Neural-network predictions for possibly hypothetical materials (not calculations):

| Crystal | Method | Remark | Electron barrier [eV] |
|---|---|---|---|
| Pmmn TaNi3(010) on I-42d CdGeAs2(110) | ML-r2SCAN+rVV10 with HSE06 band edges | this method failed a lab check | 0.00 |
| Pm-3n V3Sb(100) on Fm-3m SrO(100) | ML-r2SCAN+rVV10 with HSE06 band edges | this method failed a lab check | 0.87 |
| film of Re(0001) on Ca3PN(110) | ML-r2SCAN+rVV10 with HSE06 band edges | this method failed a lab check | 1.39 |
| film of Sc5Ge3(0001) on NaScO2(0001) | ML-r2SCAN+rVV10 with HSE06 band edges | this method failed a lab check | 1.17 |
| film of Hf3AlN(001) on Bi2Se3(0001) | ML-r2SCAN+rVV10 with HSE06 band edges | this method failed a lab check | -0.55 |
| P-3m1 NiTe2(0001) on I4/mmm Tb2O2Te(103) | ML-r2SCAN+rVV10 with HSE06 band edges | this method failed a lab check; 4f levels left out | 1.31 |
| film of Ta(100) on Ba2OTe(001) | ML-r2SCAN+rVV10 with HSE06 band edges | this method failed a lab check | -0.07 |
| film of β-W(100) on BaAgSb(11-20) | ML-r2SCAN+rVV10 with HSE06 band edges | this method failed a lab check | 0.24 |